crystal  method  remark  result
RbTbS2(0001)/SnO(001) interface  ML-r2SCAN+rVV10 with HSE06 band edges  4f levels left out  Ev(RbTbS2) - Ev(SnO) 0.22 eV
PbO(100)/Ge2As2Te5(0001) interface  ML-r2SCAN+rVV10 with HSE06 band edges  -  Ev(PbO) - Ev(Ge2As2Te5) -0.95 eV
RbBr(100)/SiS2(010) interface  ML-r2SCAN+rVV10 with HSE06 band edges  -  Ev(RbBr) - Ev(SiS2) 0.38 eV
Cu3TaS4(100)/AlInP2(001) [zincblende (100)] interface  ML-r2SCAN+rVV10 with HSE06 band edges  -  Ev(Cu3TaS4) - Ev(AlInP2) -1.09 eV
LaSF(001)/GaP(110) interface  ML-r2SCAN+rVV10 with HSE06 band edges  -  Ev(LaSF) - Ev(GaP) -1.79 eV
TiO2(101) (I41/amd)/As2Se3(010) interface  ML-r2SCAN+rVV10 with HSE06 band edges  -  Ev(TiO2) - Ev(As2Se3) -2.61 eV
Xe(100)/Ca2V2O7(101) interface  ML-r2SCAN+rVV10 with HSE06 band edges  -  Ev(Xe) - Ev(Ca2V2O7) -0.69 eV
cubic ZnS(110)/BaZrO3(110) interface  ML-r2SCAN+rVV10 with HSE06 band edges  -  Ev(ZnS) - Ev(BaZrO3) 1.78 eV
R-3m KPrS2(10-14) on Fm-3m BaF2(111)  ML-r2SCAN+rVV10 with HSE06 band edges  4f levels left out  Ev(KPrS2) - Ev(BaF2) 4.24 eV
ScF3(100)/BiInO3(110) interface  ML-r2SCAN+rVV10 with HSE06 band edges  -  Ev(ScF3) - Ev(BiInO3) -3.54 eV
Bi4Te3(10-11)/RbI(100) interface  ML-r2SCAN+rVV10 with HSE06 band edges  -  Ev(Bi4Te3) - Ev(RbI) 1.89 eV
BaPbO3(110)/GeF2(101) interface  ML-r2SCAN+rVV10 with HSE06 band edges  -  Ev(BaPbO3) - Ev(GeF2) 0.18 eV